The numbers that follow are not calculations or measurements: all are machine-learned estimates of what the specified method would give. Some random noise has been added.

The estimated r2SCAN number for the interface segregation energy of the Zr6FeAl2/Si(001) heterointerface hosting the H interstitial (remark: an idealized interface) is -1.59 eV.
Note that the estimated HSE06 cumulative binding energy for a cluster of two Si and one C substituted next to a vacancy in Ge (Fd-3m) (remark: all defects neutral) is -0.17 eV.
In the estimated HSE06 description of a single As atom replacing S next to an extra B atom on the monolayer in monolayer WS2, the association energy (energy released on pairing, with all species neutral) is about 2.46 eV.
As for the Zn-on-N substitution paired with Li on the Si sublattice at nearest-neighbour distance in orthorhombic Si2N2O, the binding energy (drop in energy from two distant neutral defects to one neutral pair) with estimated HSE06 comes out at 7.2 eV.
In this work, the film-substrate work of separation (including relaxation, with the impurity remaining on the surface where it is more stable) for Cu(001) on TaB(111) (CrB structure) with H at 4.3 atoms per nm² between them (remark: not checked against measurements) at the estimated r2SCAN level is 2.47 J/m2.
The estimated r2SCAN interfacial segregation energy for the Al_i defect at the buried interface of AuSn-covered Si(001) (remark: an idealized interface) is -2.3 eV.
For Si substituting for S and the C_Zn substitutional defect side by side in ZnS (F-43m), the pair binding energy (energy of the isolated neutral defects minus that of the neutral pair) expected from estimated HSE06 is 5.1 eV.
When Sn(100) in contact with VN(001) (rock salt structure) across an interface containing B at 0.88 monolayer coverage (remark: this method has passed no lab check, and failed one on pairs that react) is treated with estimated r2SCAN+rVV10, the impurity-modified work of separation is 1.6 J/m2.
The estimated r2SCAN prediction for the segregation energy (minimum dopant energy over interface sites minus its energy within the semiconductor) of the Fe interstitial at an interface site in the CaSi/Ge(110) stack (remark: an idealized interface) is about -1.5 eV.
The value we adopt for the estimated r2SCAN segregation energy per dopant atom of a single Te atom replacing Si at the buried interface of amorphous SiO1.22N0.52-covered SiGe(001) (remark: an idealized interface; a learned potential made the glass) is -1.8 eV.
Property: relaxed work of adhesion; system: CuAl2-type Ta2B(101) covered first with S at a coverage of 1/2 ML and then with W(110) (remark: this method has passed no lab check, and failed one on pairs that react); estimated r2SCAN+rVV10 value: about 2.5 J/m².
The entry for fluorite CaF2 containing one vanadium atom in place of a host Ca atom and the Bi_F substitutional defect as nearest neighbours records the estimated HSE06 pair binding energy (energy of the isolated neutral defects minus that of the neutral pair) as 5.3 eV.
Within estimated r2SCAN, the dopant segregation energy (positive if the dopant prefers the semiconductor interior to every interface site) for substitutional Zn on the Si site at the junction of LaH2 and Si(111) (remark: an idealized interface) comes to -0.6 eV.
